Surrogate-model predictions for materials that may not exist (not first-principles results)

LaY(BF4)6 (R-3) | ML-r2SCAN | E_coh 5.52 eV atom⁻¹
Gd5In3O (I4/mcm) | ML-r2SCAN | E_coh 4.47 eV atom⁻¹